| compound | symmetry | case | functional | remark | result |
|---|---|---|---|---|---|
| TaNi2/Si(110) | - | - | ML-r2SCAN meta-GGA | - | interface energy per unit area 0.04 J/m^2 |
| SrMgSi | Pnma | (100) surface, from the bulk band edges | ML-HSE06 hybrid DFT | - | ionization energy 1.90 eV |
| orthorhombic Bi12Cu3CaBa4 | No. 52 | (0 0 1) face | ML-r2SCAN+rVV10 | - | specific surface energy 0.53 J/m^2 |
| monoclinic UPdSr2O6 | No. 14 | - | ML-r2SCAN+U | without LO-TO splitting | top zone-centre optical mode 717 cm-1 |
| orthorhombic Al2SrTe4 | No. 70 | - | ML-r2SCAN meta-GGA | - | ε_elec from r2SCAN 6.37 |
| amorphous Co40B36Al24 oxynitride with 33% N | - | - | ML-r2SCAN+rVV10 | a learned potential made the glass | Young's modulus E 106 GPa |
| tetragonal RhMgLa | No. 129 | - | ML-r2SCAN meta-GGA | - | plasma energy 3.31 eV |
| BaCdSbTe4 | P21/c | - | ML-r2SCAN+rVV10 | - | enthalpy of formation -0.75 eV per atom |
| interface of Ba0.5Ca0.5Hf0.25Ti0.75O3 with La0.5Bi0.5InO3 on a (001) SrTiO3 substrate | - | - | an ML model of a dielectric-dependent hybrid + spin-orbit coupling | this method failed a lab check | conduction band lineup (La0.5Bi0.5InO3 measured from Ba0.5Ca0.5Hf0.25Ti0.75O3) 1.24 eV |
| tetragonal Cu2KRb2Cl7 | No. 139 | - | ML-HSE06 hybrid DFT | - | predicted electronic band gap 0.00 eV |
| tetragonal Sr4SbAsO | No. 107 | substitutional Ag on the Sr site, under the most favorable growth conditions for the defect | ML-r2SCAN+rVV10 with HSE06 band edges | further charges may be stable | formation energy with the Fermi level at midgap 0.98 eV |
| monolayer SnS on TaSe2 | - | - | ML-r2SCAN+rVV10 with HSE06 band edges | this method failed a lab check | electron injection barrier 1.90 eV |
| P21 Te2O5(100)/R-3m KErS2(0001) | - | - | ML-r2SCAN+rVV10 | this method failed a lab check | ideal work of separation 0.91 J/m^2 |
| triclinic ordered Ge0.3125Si0.6875 | No. 1 | substitutional In on the Ge site, under the most favorable growth conditions for the defect | ML-r2SCAN with HSE06 band edges | further charges may be stable | formation energy with the Fermi level at midgap 0.92 eV |
| trigonal CdBi4Te7 | No. 164 | neutral Te vacancy, in the tellurium-rich limit | ML-r2SCAN+rVV10 | - | defect formation enthalpy ΔHf 1.68 eV |
| monoclinic PbNaKS2 | No. 12 | - | ML-HSE06 hybrid DFT | - | predicted electronic band gap 2.37 eV |